ML estimates for possibly hypothetical materials (not calculations).

Q: What does ML-r2SCAN+rVV10 give for amorphous Mg0.49La0.29Si0.22O1.365 (remark: a learned potential made the glass)?
A: The formation energy per atom is -3.24 eV per atom.

Q: What does ML-r2SCAN+rVV10 give for amorphous Ta67Hf18La15 oxide (remark: a learned potential made the glass)?
A: The formation energy per atom is -3.27 eV per atom.

Q: What does ML-r2SCAN+rVV10 give for amorphous Y58Hf42 oxide (remark: a learned potential made the glass)?
A: The formation energy per atom is -3.77 eV per atom.

Q: What does ML-r2SCAN+rVV10 give for amorphous Ta0.29In0.14Se0.57 (remark: a learned potential made the glass)?
A: The formation energy per atom is -0.71 eV per atom.

Q: What does ML-r2SCAN+rVV10 give for amorphous Ge0.16Si0.26As0.16Se0.42 (remark: a learned potential made the glass)?
A: The formation energy per atom is -0.16 eV per atom.

Task: estimate the ML-r2SCAN+rVV10 result for amorphous La36Y29Zr21Sr14 oxynitride with 77% N (remark: a learned potential made the glass).
Answer: formation energy per atom -2.04 eV per atom

Q: What does ML-r2SCAN+rVV10 give for amorphous tellurium boron calcium oxynitride (B/(Te+B+Ca) = 0.2, Ca/(Te+B+Ca) = 0.09, N/(N+O) = 0.16) (remark: a learned potential made the glass)?
A: The formation energy per atom is -1.35 eV per atom.

Task: estimate the ML-r2SCAN+rVV10 result for amorphous B0.63Zn0.2Al0.11Si0.06O1.43 (remark: a learned potential made the glass).
Answer: formation energy per atom -2.47 eV per atom